About these data: all values are estimated by a machine-learned model of the named method and are neither calculated nor measured. Some random noise has been added.

With ML-estimated HSE06, the binding energy (energy released when two neutral defects form a neutral pair) for the Ga_Si substitutional defect immediately neighbouring Ni substituting for Si in Si is 0.1 eV.
We report the ML-estimated r2SCAN+rVV10 relaxed work of separation (impurity left on the energetically preferred surface) for the Ca(111)/TaN-ended ε-Fe2N-type Ta2N(-12-11) interface after the addition of an amount of N equivalent to 1.25 ML (remark: this method has passed no lab check, and failed one on pairs that react) as about 3.0 J/m².
For the segregation energy (minimum dopant energy over interface sites minus its energy within the semiconductor) of B on the Si sublattice at the buried interface of LaSi2-covered SiGe(001) (remark: an idealized interface), ML-estimated r2SCAN yields -0.6 eV.
We consider the F-on-P substitution and the C-on-P substitution on neighbouring sites in zinc-blende InP, for which the ML-estimated HSE06 neutral-state binding energy is 1.7 eV.
As for the nearest-neighbour pair of substitutional Si on the N site and one vanadium atom in place of a host Al atom in AlN (P63mc), the pair binding energy (energy of the isolated neutral defects minus that of the neutral pair) with ML-estimated HSE06 comes out at 4.90 eV.
Within ML-estimated r2SCAN, the dopant segregation energy (positive if the dopant prefers the semiconductor interior to every interface site) for the amorphous Y0.6B0.4O1.5/Si(001) interface with one O atom in an interstitial position (remark: an idealized interface; a learned potential made the glass) comes to -1.3 eV.
Property: dopant segregation energy (positive if the dopant prefers the semiconductor interior to every interface site); system: Zn on a host lattice site at the interface between NiSi2 (fluorite type) and Si(110) (remark: an idealized interface); ML-estimated r2SCAN value: -2.69 eV.
The ML-estimated HSE06 data give the neutral-pair binding energy for the 1NN complex of an interstitial Nb atom with interstitial Cr in SiGe as 0.4 eV.
